A fitted model's guesses for real and hypothetical materials (not simulated directly).

Ba3As2O8 (space group P-3m1, trigonal)
functional: ML-r2SCAN meta-GGA
electronic permittivity: 3.21

ZrC (space group Fm-3m, cubic)
functional: ML-r2SCAN, quasi-harmonic to first order
mean linear thermal expansion at 300 K by r2SCAN: 5.7 10⁻⁶/K

Sn2CoLa2 (space group C2/m, monoclinic)
functional: ML-r2SCAN meta-GGA
predicted band gap: 0.00 eV

Ga4Pd5Ca2(221) slab (space group Pmma, orthorhombic)
functional: ML-BEEF-vdW, on RPBE's structures
adsorption energy of CO by BEEF-vdW: -0.97 eV

Mn2Co2B4MoPd2(111) slab (space group Fm-3m, cubic)
functional: ML-r2SCAN meta-GGA
work function: 4.57 eV

Si3Ge(110) [diamond structure (100)] on Nb2O5(100)
functional: ML-r2SCAN+rVV10 with HSE06 band edges
valence offset (film less substrate): 3.48 eV

Li2Al5BiS10 (space group P3m1), Bi on S's site
functional: ML-HSE06 hybrid DFT
remark: further charges may be stable
transition level above valence band (0/-1): 1.00 eV

ZnRb4P2 (space group R-3m, rhombohedral)
functional: ML-HSE06 hybrid DFT
electronic permittivity: 4.19

amorphous Ta0.64Bi0.27Si0.09O2.19
functional: ML-r2SCAN+rVV10
remark: a learned potential made the glass
Young's modulus: 75 GPa

SrPoO3 (space group Pnma), O migration by the vacancy mechanism, charge: -2, path: the easiest
functional: ML-r2SCAN on a learned potential's paths
migration barrier: 0.59 eV

Ir3MgP2 (space group C2/m, monoclinic), phosphorus diffusing interstitially, path: the easiest
functional: ML-r2SCAN on a learned potential's paths
migration barrier: 1.19 eV

Fm-3m Pt(110) on F-43m NbFeSb(110)
functional: ML-r2SCAN+rVV10 with HSE06 band edges
remark: this method failed a lab check
electron barrier: 0.60 eV

CrB on ZnSe(110)
functional: ML-r2SCAN with HSE06 band edges
remark: this method failed a lab check
electron barrier: 0.71 eV

TaPr3O7 (space group Cmcm, orthorhombic)
functional: ML-r2SCAN meta-GGA
hole mass: 1.99 m_e

Li6Ga2N7 (space group P-1, triclinic)
functional: ML-HSE06 hybrid DFT
predicted band gap: 1.11 eV

CdCrIO6 (space group P312)
functional: ML-r2SCAN+U
remark: without LO-TO splitting
highest zone-center phonon: 712 cm⁻¹